All results below come from a machine-learned surrogate that estimates what the named method would give; none is a calculation or measurement. Some random noise has been added.

The predicted neutral binding energy (referenced to the two isolated neutral defects, positive if pairing is favoured) for interstitial B next to one Si atom in place of a host Se atom in WSe2 (P63/mmc), using ML-predicted HSE06, is 1.67 eV.
Density functional theory with ML-predicted r2SCAN puts the dopant segregation energy for an extra C atom between lattice sites at the interface of ErSi on Ge(001) (remark: an idealized interface) at -3.3 eV.
ML-predicted r2SCAN predicts the interfacial dopant segregation energy for Mo at an interstitial site sitting between the Fe film and the Ge(110) surface (remark: an idealized interface) to be -2.5 eV.
At the ML-predicted r2SCAN level, the segregation energy (dopant energy at the best interface site minus that inside the semiconductor) for the Mg_Si substitutional defect at the buried interface of Sb (arsenic type)-covered Si(110) (remark: an idealized interface) is -1.3 eV.
Result for Au(111) on SrO-ended SrTiO3(001) (cubic perovskite structure) with S at 4.4 atoms per nm² trapped beneath the film (remark: not checked against measurements), ML-predicted r2SCAN level, work of separation: about 0.47 J/m².
The table lists the ML-predicted HSE06 pair binding energy (neutral charge states, negative if unbound) for the nearest-neighbour configuration of a single Be atom replacing Si and the Cr_i defect in SiGe, ordered as zinc blende (the real alloy is random) as about 2.25 eV.
Note on an interface between HfSi2 (C49) and SiGe(001) containing Ta at an interstitial site (remark: an idealized interface): interfacial segregation energy with ML-predicted r2SCAN is -2.5 eV.
The ML-predicted r2SCAN+rVV10 interfacial work of separation for Ag(001) bonded to rock salt-type TiN(110) with C impurities at 1.2e15 cm⁻² in between (remark: this method has passed no lab check, and failed one on pairs that react) is 1.6 J/m².
With the ML-predicted HSE06 functional, the defect-defect binding energy for Cd on the Si sublattice and the Cl_i defect in adjacent positions in the Si2N2O (Cmc21) lattice (remark: all defects neutral) works out to 2.17 eV.
The short answer is that the ML-predicted r2SCAN interfacial segregation energy for an extra Cl atom between lattice sites at the buried interface of NbGe2-covered Si(110) (remark: an idealized interface) is -3.6 eV.
The ML-predicted HSE06 prediction for the defect binding energy (pair and separate parts all uncharged, positive means bound) of the nearest-neighbour pair of the Al_i defect and a single As atom replacing In in InGaZnO4 (P2/m) is about 2.3 eV.
Using ML-predicted HSE06, we find that the trap binding energy (last interstitial only, all species neutral, positive if trapped) for Si (Fd-3m) containing a single Pd interstitial attached to a monovacancy with two Al substituted in its first shell is 3.32 eV.
Result for a layer of Ag(001) on a substrate of polar orthorhombic hafnia-type HfO2(210) with S impurities at 4.4e14 cm⁻² sandwiched between them (remark: not checked against measurements), ML-predicted r2SCAN level, work of separation: 0.2 J/m².
